Surrogate-model predictions

Within ML-estimated HSE06 hybrid DFT, a potassium–beryllium defect pair (K_{Al}–Be_{Al}) in sapphire (alumina) is found to have an Eb for (Be_{Al}–K_{Al})[3-] from Be_{Al}[1-] + K_{Al}[2-] (positive = bound) of -0.42 eV.
Within estimated HSE06 hybrid DFT, O on C's site next to interstitial Na in 4H-SiC (P63mc) (remark: shallow levels aren't counted) is found to have a charge-state transition level (3+/2+) referenced to the VBM of 1.14 eV.
Within estimated HSE06 hybrid DFT, a magnesium–boron defect pair (Mg_{Zr}–B_{Hf}) in monoclinic ordered Hf0.5Zr0.5O2 (Pc) (alloy with ordered site occupancy) is found to have an Eb for (B_{Hf}–Mg_{Zr})[1+] from B_{Hf}[0] + Mg_{Zr}[1+] (positive = bound) of 1.6 eV.
Within ML-predicted HSE06 hybrid DFT, a gallium–chlorine defect pair (Ga_{Ti}–Cl_{O}) in anatase titanium dioxide is found to have an Eb for (Cl_{O}–Ga_{Ti})[7+] from Cl_{O}[7+] + Ga_{Ti}[0] (positive = bound) of 0.97 eV.
Diffusion of zirconium-site scandium via zirconium vacancies in rock-salt zirconium nitride (Fm-3m) was studied in ML-r2SCAN meta-GGA, where its migration barrier equals 4.06 eV.
Within ML-HSE06 hybrid DFT, a silicon–iodine defect pair (Si_{Cd}–I_{Te}) in zinc-blende cadmium telluride (F-43m) (remark: shallow levels aren't counted) is found to have a charge-state transition level (3+/1+) referenced to the VBM of 0.69 eV.
A zinc–selenium defect pair (Zn_{Y}–Se_{O}) in cubic yttrium oxide was studied in ML-estimated HSE06 hybrid DFT, where its Eb for (Se_{O}–Zn_{Y})[3-] from Se_{O}[0] + Zn_{Y}[3-] (positive = bound) equals 1.19 eV.
Within ML-predicted HSE06 hybrid DFT, a scandium–aluminum defect pair (Sc_{Ce}–Al_{Ce}) in ceria (CeO2) is found to have an Eb for (Al_{Ce}–Sc_{Ce})[0] from Al_{Ce}[1+] + Sc_{Ce}[1-] (positive = bound) of 0.94 eV.
A silicon–copper defect pair (Si_{N}–Cu_{Ga}) in wurtzite gallium nitride was studied in ML-estimated HSE06 hybrid DFT, where its Eb for (Cu_{Ga}–Si_{N})[4+] from Cu_{Ga}[0] + Si_{N}[3+] + h⁺ (positive = bound) equals 4.98 eV.
Within ML-predicted HSE06 hybrid DFT, Nb on Hf's site next to P on O's site in monoclinic HfO2 (P21/c) (remark: shallow levels aren't counted) is found to have a charge-state transition level (8+/6+) referenced to the VBM of 1 eV.
Within ML-estimated HSE06 hybrid DFT, a tungsten–nitrogen defect pair (W_{Si}–N_{O}) in sinoite (disilicon dinitride oxide) (remark: shallow levels aren't counted) is found to have a charge-state transition level (2-/3-) referenced to the VBM of 6.49 eV.
Within ML-estimated HSE06 hybrid DFT, a hydrogen–silver defect pair (H_{i}–Ag_{Ga}) in zinc-blende gallium arsenide (remark: shallow levels aren't counted) is found to have a charge-state transition level (0/1-) referenced to the VBM of 0.2 eV.
An yttrium–lithium defect pair (Y_{Al}–Li_{Al}) in rhombohedral lanthanum aluminate (R-3c) was studied in surrogate HSE06 hybrid DFT, where its Eb for neutral defects (positive = bound) equals 0.37 eV.
Within ML-estimated r2SCAN meta-GGA, Co migration by the vacancy mechanism in TaN (P-6m2) (WC-type, on N's site, paired with a vacancy of N) is found to have a migration barrier of 4.78 eV.
A vacancy of Si next to a vacancy of Si in HfSiO4 (I41/amd) was studied in ML-HSE06 hybrid DFT, where its Eb for (V_{Si}–V_{Si})[2+] from V_{Si}[0] + V_{Si}[2+] (positive = bound) equals 1.32 eV.
Nb on Be's site next to Si on Be's site in wurtzite BeO (P63mc) was studied in estimated HSE06 hybrid DFT, where its Eb for Fermi level in the middle of the gap (positive = bound) equals -1.24 eV.